Properties predicted by machine learning for materials that may not exist (not calculations)

CA6 (R3̄m) by ML-r²SCAN → effective mass of electrons 0.4 m_e
amorphous Li67S13Se12Te8 by ML-r²SCAN+rVV10 (remark: a learned potential made the glass) → density 3.3 g/cc
Cs₃Sb₃Au₂I₉Cl₉ (C2) by ML-r²SCAN+rVV10 (remark: without LO-TO splitting) → highest phonon wavenumber at q = 0 (without LO–TO splitting) 299 cm-1
Bi₂Te₃ monolayer contacted by Co(101̄0) by ML-r²SCAN+rVV10 with HSE06 band edges (remark: this method failed a lab check) → barrier height Φ_Bn -0.7 eV
scandium tribromide (R3̄), (0001) facet by ML-r²SCAN+rVV10 → E_vac − E_VBM 7.5 eV
DyTa₇O₁₉ (P6̄c2), (112̄0) facet by ML-r²SCAN (remark: 4f levels left out) → E_vac − E_VBM 7.4 eV
K₃LiCo₆O₁₂ (Fmm2) by ML-r²SCAN+U, with HSE06's ε∞ → static ε_r 9
ZnO(0001)/PtTe₂ interface by ML-r²SCAN with HSE06 band edges (remark: this method failed a lab check) → barrier height Φ_Bn -0.5 eV